| compound | symmetry | method | result |
|---|---|---|---|
| RaY3Ga2BiO11 | P-1 | ML-r2SCAN + spin-orbit coupling | valence spin splitting coefficient α 0.0000 eV Å |
| AgPb2TeSe2 | Cmc21 | ML-r2SCAN+rVV10 | rms Fermi velocity 3.06 ×10⁵ m/s |
| (100)-oriented Sc2Sn3Te6 surface | C2/m | ML-DFT-r2SCAN | estimated gap at face 0.20 eV |
| Sc4Ni2RuZn | P-1 | ML-DFT-r2SCAN | wavelength (dip in reflectance) 491 nm |